| crystal | symmetry | theory | estimated band gap [eV] |
|---|---|---|---|
| MoO(TcO4) | Cc, no. 9 | ML-DFT-HSE06 | 1.10 |
| TlAgK2As2S6 | I222, no. 23 | ML-DFT-HSE06 | 2.27 |
| Cu4Hg3SeS7 | Cc | ML-DFT-HSE06 | 0.00 |
| Li3CoFeS4 | Cm, no. 8 | ML-DFT-HSE06 | 2.28 |
| Cs4Mg2PoI5Br4 | Cm, no. 8 | ML-DFT-HSE06 | 1.82 |
| ReSbO6 | P21/m, no. 11 | ML-DD-r2SCANH with spin-orbit coupling | 3.60 |
| Sc2SnO5 | Cmcm, no. 63 | ML-DFT-HSE06 | 5.32 |
| K2SrPbO4 | P2/m, no. 10 | ML-DFT-HSE06 | 2.35 |
| C10H8Se2 | P-1, no. 2 | ML-DFT-HSE06 | 3.26 |
| Rb2TeOCl5 | I4mm | ML-DFT-HSE06 | 1.21 |
| Sc4VMo3Br8O8 | Pmm2, no. 25 | ML-DFT-HSE06 | 2.37 |
| NaLi4TaO5 | C2/m, no. 12 | ML-DFT-HSE06 | 5.82 |
| Mg7H9BO3 | P21/c, no. 14 | ML-DFT-HSE06 | 3.35 |
| GaCr3Se4 | P3m1, no. 156 | ML-HSEsol | 0.04 |
| MgGa2Ag2TeS4 | P-1, no. 2 | ML-DD-r2SCANH with spin-orbit coupling | 2.39 |
| YHfF7 | P21, no. 4 | ML-G0W0 with spin-orbit coupling | 11.26 |